Rough figures, taken from calculations and perturbed at random.

Based on approximate HSE06 + SOC, the hole barrier from the first layer into the second for the interface of InP with In<sub>0.875</sub>Al<sub>0.125</sub>As<sub>0.25</sub>P<sub>0.75</sub> grown on InP(001) is estimated at about 0.23 eV.
Estimated hole barrier from the first layer into the second for the interface of GaAs<sub>1−x</sub>P<sub>x</sub> (x = 0.0625) with GaAs<sub>1−x</sub>P<sub>x</sub> (x = 0.6875) grown on GaAs<sub>0.5</sub>P<sub>0.5</sub>(001) (approximate HSE06 + SOC): about 0.2 eV.
The short answer is that the approximate HSE06 + SOC hole barrier from the first layer into the second for the interface of GaAs with In<sub>x</sub>Ga<sub>1−x</sub>As (x = 0.1875) grown on GaAs(110) is about 0.1 eV.
Turning to the interface of BaHf<sub>x</sub>Ti<sub>1−x</sub>O<sub>3</sub> (x = 0.5) with SrSnO<sub>3</sub> grown on BaHf<sub>0.5</sub>Ti<sub>0.5</sub>O<sub>3</sub>(001), the approximate dielectric-dependent hybrid + SOC hole barrier from the first layer into the second amounts to 0.5 eV.
What does approximate HSE06 + SOC give for the hole barrier from the first layer into the second of the interface of MgS<sub>1−x</sub>Te<sub>x</sub> (x = 0.5625) with Hg<sub>0.1875</sub>Mg<sub>0.8125</sub>S<sub>0.4375</sub>Te<sub>0.5625</sub> grown on MgSe<sub>0.625</sub>Te<sub>0.375</sub>(001)? about 0.00 eV.
Going by approximate HSE06 + SOC, the hole barrier from the first layer into the second for the interface of Si<sub>1−x</sub>Sn<sub>x</sub> (x = 0.0625) with Ge grown on Si(001) should be -0.8 eV.
Based on approximate dielectric-dependent hybrid + SOC, the hole barrier from the first layer into the second for the interface of PbHf<sub>x</sub>Ti<sub>1−x</sub>O<sub>3</sub> (x = 0.25) with LaAl<sub>x</sub>Sc<sub>1−x</sub>O<sub>3</sub> (x = 0.25) grown on LaAl<sub>0.25</sub>Sc<sub>0.75</sub>O<sub>3</sub>(001) is estimated at 0.80 eV.
With the approximate HSE06 + SOC functional, the hole barrier from the first layer into the second for In0.3125Ga0.6875As/Al0.6875Ga0.3125As on In0.6875Ga0.3125P(001) works out to 0.53 eV.
